Surrogate-model predictions

Pnma Ca2GeO4(010) with an I-42d CaGeN2(001) overlayer by estimated r²SCAN+rVV10 => work of separation per unit area 2.12 J/m²
I-42d SiO2(001) on P63/mmc BaNiO3(11-20) by estimated r²SCAN+rVV10 => work of separation per unit area 2.67 J/m²
Fd-3m Pd13Te3(100) with an I4/mmm ZrAl3(001) overlayer by estimated r²SCAN+rVV10 => work of separation per unit area 4.36 J/m²
I-42d CuInS2(110) with a Pm-3m KHgF3(110) overlayer by estimated r²SCAN+rVV10 => work of separation per unit area 0.95 J/m²